Properties predicted by machine learning for materials that may not exist (not simulated directly).

Calculations on an InIr gate on a-HfO2, with 2 O/nm² at the interface with ML-DFT-r2SCAN (remark: a learned potential made the glass) yield an unrelaxed interfacial separation energy per unit area of 1.99 J/m².